compound	symmetry	functional	400–700 nm absorption cross section per volume of a sphere in water in the small-particle limit [μm²/μm³]
rhombohedral YPd6Al8	R-3	ML-DFT-r2SCAN	17.7
tetragonal YCu2Si4SbIr2	I-4m2	ML-DFT-r2SCAN	13.0
tetragonal Mn4Co4As	I4/mmm	ML-DFT-r2SCAN	11.4
Ca2Pd7ZnP3	Imm2	ML-DFT-r2SCAN	20.9
hexagonal Hf4MnGaC2	P-6m2	ML-DFT-r2SCAN	16.3
tetragonal Sr3La2Sn15Ge10	I4/m	ML-r2SCAN+rVV10	10.2
tetragonal CaSb2Ga5	I4/mmm	ML-DFT-r2SCAN	7.78
Rh2In3Sb	I-4m2	ML-DFT-r2SCAN	15.7
orthorhombic TiNi3B2	Imma	ML-DFT-r2SCAN	15.0
cubic TiW2Cr	F-43m	ML-DFT-r2SCAN	10.3
La4Y8Te9As3	Cmmm	ML-DFT-r2SCAN	12.9
Rh2Zn8Sn	C2/m	ML-DFT-r2SCAN	13.6